Values estimated by a neural network for known or invented materials (not simulated directly)

ML-r2SCAN+rVV10 run on C13H13O5PW (P-1), at 300 K finished: lattice thermal conductivity κl in the absence of isotopic disorder = 1.28 W m⁻¹ K⁻¹
ML-r2SCAN run on lead tin titanium oxide Pb4SnTi3O12 (I4mm) finished: mean κ_lat at 300 K with no phonon–isotope scattering (r2SCAN phonon BTE) = 2.22 W m⁻¹ K⁻¹
ML-r2SCAN run on copper mercury indium sulfide Cu2HgIn2S5 (C222_1), temperature: 300 finished: mean κ_lat at 300 K with no phonon–isotope scattering (r2SCAN phonon BTE) = 1.56 W m⁻¹ K⁻¹
ML-r2SCAN+rVV10 run on BaClBr (P4/nmm), at 300 K finished: lattice thermal conductivity κl in the absence of isotopic disorder = 1.77 W m⁻¹ K⁻¹